According to ML-r²SCAN+rVV10 shifted to the HSE06 gap, NH4Li(H2AsO4)2 [P21/c] has a zero-frequency electronic refractive index of 1.592.

At the ML-r²SCAN+rVV10 shifted to the HSE06 gap level, MnPuTe$_{4}$Tl$_{2}$ [I$\bar{4}$2m] shows a zero-frequency electronic refractive index of 3.35.

At the ML-r²SCAN+rVV10 shifted to the HSE06 gap level, Er$_{4}$La$_{2}$S$_{18}$Sc$_{3}$Tl$_{9}$ [P6$_{3}$/mmc] shows a zero-frequency electronic refractive index of 2.66.

At the ML-r²SCAN shifted to the HSE06 gap level, BeLi$_{2}$S$_{4}$Sn [I$\bar{4}$2m] shows a zero-frequency electronic refractive index of 2.21.

At the ML-r²SCAN+rVV10 shifted to the HSE06 gap level, C15H19BrN2OS [P-1] shows a zero-frequency electronic refractive index of 1.77.

At the ML-r²SCAN shifted to the HSE06 gap level, Be$_{8}$N$_{20}$Si$_{11}$ [Ia$\bar{3}$] shows a zero-frequency electronic refractive index of 2.02.

At the ML-r²SCAN shifted to the HSE06 gap level, Sr3TaAs3O [Pnma] shows a zero-frequency electronic refractive index of 2.71.

At the ML-r²SCAN shifted to the HSE06 gap level, Ca2CdCl6 [P-1] shows a zero-frequency electronic refractive index of 1.74.

At the ML-r²SCAN shifted to the HSE06 gap level, ErCu2O4 [C2/c] shows a zero-frequency electronic refractive index of 2.61.

At the ML-r²SCAN shifted to the HSE06 gap level, AsKO$_{4}$ [C2/c] shows a zero-frequency electronic refractive index of 1.60.

According to ML-r²SCAN+rVV10 shifted to the HSE06 gap, As$_{2}$KPb$_{2}$Rb [P3m1] has a zero-frequency electronic refractive index of 3.24.

At the ML-r²SCAN+U shifted to the HSE06 gap level, Br$_{6}$FeV [C2/m] shows a zero-frequency electronic refractive index of 2.23.